Surrogate-model predictions

HfO2 (Pca21), Mn_Hf substitutional defect adjacent to the H_i defect by surrogate HSE06 -> fixed-charge binding energy for Mn_Hf(-2) + H_i(+1) → Mn_Hf–H_i(-1) 0.85 eV
ZB InP, complex of the P_In substitutional defect and Na at an interstitial site at nearest-neighbour separation by ML-predicted HSE06 -> binding energy, neutral complex from neutral partners 0.42 eV
quartz-type GeO2, substitutional Cl on the O sublattice next to substitutional Sr on the Ge sublattice by ML-estimated HSE06 (remark: shallow levels aren't counted) -> transition level above valence band (+1/0) 1.86 eV
3C-SiC, one In atom in place of a host Si atom immediately neighbouring the B-on-Si substitution by ML-predicted HSE06 (remark: shallow levels aren't counted) -> transition level above valence band (-1/-2) 1.16 eV
Hf0.5Zr0.5O2 in hafnia's polar orthorhombic form, with Hf and Zr in alternate (001) planes, nearest-neighbor pair of the Hf vacancy and a Zr_Hf substitution by ML-estimated HSE06 -> complex binding energy with E_F at mid-gap 0.14 eV
α-quartz SiO2 (P3221), extra, interstitial H atom paired with an extra, interstitial N atom by ML-HSE06 (remark: shallow levels aren't counted) -> E(0/-2) − E_VBM 7.14 eV
monoclinic ZrO2 (P21/c), C on Zr's site next to In on Zr's site by surrogate HSE06 -> binding energy (Fermi level at the conduction band's bottom) -0.3 eV
zinc-blende GaAs, Na on the Ga sublattice and the Si_Ga substitutional defect on neighbouring sites by ML-predicted HSE06 -> complex binding energy, Na_Ga(-1) + Si_Ga(+1) → Na_Ga–Si_Ga(0) 0.52 eV